Machine-learning estimates, not calculations

At the estimated r2SCAN+rVV10 level, YCu5(10-10)/ZrB12(100) shows a work of separation (WoS) of 3.57 J/m^2.
According to estimated r2SCAN+rVV10, SrO(100)/Rb2PtCl6(111) has a work of separation (WoS) of 0.5 J/m^2.
At the estimated r2SCAN+rVV10 level, Au(110)/Mo5Ge3(110) shows a work of separation (WoS) of 3.08 J/m^2.
At the estimated r2SCAN+rVV10 level, Si(110)/LaTaO4(100) shows a work of separation (WoS) of 1.26 J/m^2.
According to estimated r2SCAN+rVV10, P-42m AgIn5Se8(001) on Fm-3m MgO(100) has a work of separation (WoS) of 0.48 J/m^2.
At the estimated r2SCAN+rVV10 level, P21/m Pt6Si5(001) on R-3 ScCl3(0001) (remark: this method failed a lab check: work of separation) shows a work of separation (WoS) of 0.33 J/m^2.
At the estimated r2SCAN+rVV10 level, Ag(110)/BaH2(100) (remark: this method failed a lab check: work of separation) shows a work of separation (WoS) of 1.23 J/m^2.
According to estimated r2SCAN+rVV10, TaC(100)/Tl(0001) has a work of separation (WoS) of 1.06 J/m^2.
At the estimated r2SCAN+rVV10 level, WN(10-12)/DyCl3(010) (remark: this method failed a lab check: work of separation) shows a work of separation (WoS) of 0.88 J/m^2.
At the estimated r2SCAN+rVV10 level, V3Sb(111)/CuAl(001) shows a work of separation (WoS) of 3.33 J/m^2.
According to estimated r2SCAN+rVV10, Zr5Si3(0001)/RbLuS2(0001) (remark: this method failed a lab check: work of separation) has a work of separation (WoS) of 0.87 J/m^2.
At the estimated r2SCAN+rVV10 level, Ti8C5(01-12)/TiN(100) shows a work of separation (WoS) of 4.27 J/m^2.
At the estimated r2SCAN+rVV10 level, Pm-3m TbHg(100) on P4/mmm NbIr(110) shows a work of separation (WoS) of 3.5 J/m^2.
According to estimated r2SCAN+rVV10, Rh(111)/LaTe(100) has a work of separation (WoS) of 2.67 J/m^2.
At the estimated r2SCAN+rVV10 level, the Co-terminated FeSi-type CoSi(111)/Nb(110) interface (remark: this method has passed no lab check, and failed one on pairs that react) shows an interfacial cleavage energy of 4.27 J/m^2.
At the estimated r2SCAN+rVV10 level, WC(11-20)/Cu3Al(001) shows a work of separation (WoS) of 3.43 J/m^2.
According to estimated r2SCAN+rVV10, TmAu(111)/Na(110) has a work of separation (WoS) of 1.2 J/m^2.
According to estimated r2SCAN+rVV10, Pm-3m HoHg(110) on I4/mmm TaNi2(112) has a work of separation (WoS) of 3.13 J/m^2.
According to estimated r2SCAN+rVV10, WB(001)/MgAu(111) has a work of separation (WoS) of 2.4 J/m^2.
According to estimated r2SCAN+rVV10, the monoclinic tungsten trioxide-type WO3(010)/Mg(0001) interface (remark: this method failed a lab check: a work of adhesion's change between two substrates) has an interfacial cleavage energy of 1.92 J/m^2.
At the estimated r2SCAN+rVV10 level, P4/mbm Nb3Si2(110) on P-4m2 AlInP2(100) [zincblende (110)] (remark: this method failed a lab check: work of separation) shows a work of separation (WoS) of 2.74 J/m^2.
According to estimated r2SCAN+rVV10, I4/mmm In(001) on R-3m SrNiF6(11-20) (remark: this method failed a lab check: work of separation) has a work of separation (WoS) of 2.54 J/m^2.
According to estimated r2SCAN+rVV10, Ta5Si3(101)/1T'-MoTe2(001) has a work of separation (WoS) of 1.65 J/m^2.
According to estimated r2SCAN+rVV10, ZrNi3(10-10)/ThN(100) has a work of separation (WoS) of 2.98 J/m^2.
At the estimated r2SCAN+rVV10 level, Cu(100)/Cs2S(100) (remark: this method failed a lab check: work of separation) shows a work of separation (WoS) of 0.5 J/m^2.
According to estimated r2SCAN+rVV10, Pmmn TaNi3(010) on I4/mmm Ca4As2O(101) (remark: this method failed a lab check: work of separation) has a work of separation (WoS) of 2.26 J/m^2.
At the estimated r2SCAN+rVV10 level, cubic ZnS(100)/ScTaO4(110) shows a work of separation (WoS) of 0.78 J/m^2.
At the estimated r2SCAN+rVV10 level, Ba4Sb2O(001)/Gd3NbO7(100) shows a work of separation (WoS) of 1.3 J/m^2.
At the estimated r2SCAN+rVV10 level, NiSi2(111)/TiS3(001) (remark: this method failed a lab check: work of separation) shows a work of separation (WoS) of 0.68 J/m^2.
At the estimated r2SCAN+rVV10 level, NbC(100)/ScN(100) (remark: this method failed a lab check: work of separation) shows a work of separation (WoS) of 3.29 J/m^2.
At the estimated r2SCAN+rVV10 level, Sr3Ti2O7(001)/ScPdSb(100) shows a work of separation (WoS) of 0.72 J/m^2.
According to estimated r2SCAN+rVV10, LaSF(001)/BeTe(110) has a work of separation (WoS) of 0.36 J/m^2.